Machine-learning estimates, not calculations

CuAu-type NbIr(110) on an orthorhombic NbB(111) substrate by ML-predicted r2SCAN+rVV10 -> interface separation energy 5.47 J/m2
R-3m Pt2Te3(0001) on C2/m As2Te3(100) by ML-predicted r2SCAN+rVV10 (remark: this method failed a lab check: work of separation) -> interface separation energy 0.23 J/m2
orthorhombic perovskite NdScO3(100) on a tetragonal AgAuF4(110) substrate by ML-predicted r2SCAN+rVV10 -> interface separation energy 1.81 J/m2
body-centered cubic Na(110) on a hexagonal Re(10-11) substrate by ML-predicted r2SCAN+rVV10 -> interface separation energy 1.59 J/m2
body-centered cubic Li(110) on a tetragonal Nb5Ge3(101) substrate by ML-predicted r2SCAN+rVV10 -> interface separation energy 1.97 J/m2
orthorhombic perovskite NaMgF3(010) on a monoclinic BeP2(110) substrate by ML-predicted r2SCAN+rVV10 -> interface separation energy 0.36 J/m2
inverse perovskite Ti3InN(100) on an orthorhombic PtGe(011) substrate by ML-predicted r2SCAN+rVV10 -> interface separation energy 3.02 J/m2
Pm-3n V3Si(110) on Fddd Ag2SeO4(011) by ML-predicted r2SCAN+rVV10 (remark: this method failed a lab check: work of separation) -> interface separation energy 5.1 J/m2
film of CuZn(110) on Ta-ended tungsten carbide-structured TaN(0001) by ML-predicted r2SCAN+rVV10 (remark: this method has passed no lab check, and failed one on pairs that react) -> work of interfacial separation per unit area 4.28 J/m2
Pm-3m CuAu3(110) on Fd-3m ZnAl2O4(110) by ML-predicted r2SCAN+rVV10 (remark: this method failed a lab check: work of separation) -> interface separation energy 1.36 J/m2
CaCu5-type ThIr5(10-10) on an orthorhombic TaNi3(001) substrate by ML-predicted r2SCAN+rVV10 -> interface separation energy 5.28 J/m2
film of TiN(001) on Ta-ended tungsten carbide-structured TaN(10−11) by ML-predicted r2SCAN+rVV10 (remark: this method has passed no lab check, and failed one on pairs that react) -> work of interfacial separation per unit area 2.73 J/m2